According to ML-HSE06 + SOC, InAs0.5P0.5/InP on In0.625Ga0.375As(001) (remark: this method failed a lab check) has a conduction band step from InAs0.5P0.5 to InP of 0.2 eV.
At the ML-HSE06 + SOC level, the Al0.9375In0.0625P/Zn0.9375Mg0.0625S0.3125Se0.6875 interface grown on GaAs0.125P0.875(001) (remark: this method failed a lab check) shows a conduction band step from In0.0625Al0.9375P to Zn0.9375Mg0.0625S0.3125Se0.6875 of 0.3 eV.
At the ML-HSE06 + SOC level, the Ga0.125In0.875P/CdS interface grown on InP(001) (remark: this method failed a lab check) shows a conduction band step from In0.875Ga0.125P to CdS of -0.2 eV.
According to ML-HSE06 + SOC, the In0.6875Al0.3125As0.5625Sb0.4375/InP0.75As0.25 interface grown on Al0.3125Ga0.6875Sb(001) (remark: this method failed a lab check) has a conduction band step from In0.6875Al0.3125As0.5625Sb0.4375 to InAs0.25P0.75 of -0.3 eV.
According to ML-HSE06 + SOC, the InP0.5625As0.4375/MgSe0.5625S0.4375 interface grown on CdSe0.75Te0.25(110) (remark: this method failed a lab check) has a conduction band step from InAs0.4375P0.5625 to MgS0.4375Se0.5625 of 1.1 eV.
At the ML-HSE06 + SOC level, the GaP0.3125As0.6875/Ga0.1875Al0.8125As interface grown on GaAs(001) (remark: this method failed a lab check) shows a conduction band step from GaAs0.6875P0.3125 to Al0.8125Ga0.1875As of 0.0 eV.
According to ML-HSE06 + SOC, the Ga0.25Al0.75As/Ga0.75In0.25P interface grown on GaAs(110) (remark: this method failed a lab check) has a conduction band step from Al0.75Ga0.25As to In0.25Ga0.75P of 0.0 eV.
At the ML-HSE06 + SOC level, InAs0.5625P0.4375/In0.5Al0.0625Ga0.4375As on GaSb(001) (remark: this method failed a lab check) shows a conduction band step from InAs0.5625P0.4375 to In0.5Al0.0625Ga0.4375As of -0.1 eV.
According to ML-HSE06 + SOC, the Ga0.5In0.5As/Mg0.8125Cd0.1875Se interface grown on AlSb(110) (remark: this method failed a lab check) has a conduction band step from In0.5Ga0.5As to Cd0.1875Mg0.8125Se of 1.1 eV.
According to ML-HSE06 + SOC, the Ge0.21875Si0.78125/Ge0.9375Si0.0625 interface grown on Si0.53125Ge0.46875(110) (remark: this method failed a lab check) has a conduction band step from Si0.78125Ge0.21875 to Si0.0625Ge0.9375 of 0.3 eV.
At the ML-HSE06 + SOC level, the GaSb0.75As0.25/GaSb interface grown on InP(001) (remark: this method failed a lab check) shows a conduction band step from GaAs0.25Sb0.75 to GaSb of 0.2 eV.
At the ML-HSE06 + SOC level, GaP0.75Sb0.25/Hg0.6875Zn0.3125S0.875Te0.125 on InP(110) (remark: this method failed a lab check) shows a conduction band step from GaP0.75Sb0.25 to Hg0.6875Zn0.3125S0.875Te0.125 of -0.8 eV.